A fitted model's guesses for possibly hypothetical materials.

triclinic ordered Ga1.75Al0.25O3 (space group P-1, #2), Cl_{O}; ML-r2SCAN with HSE06 band edges (remark: further charges may be stable); (0/+) level relative to the valence band maximum 4.36 eV
LiHo2CuTe4 (space group P4mm); ML-r2SCAN+rVV10 (remark: without LO-TO splitting); ω_max(Γ) 260 1/cm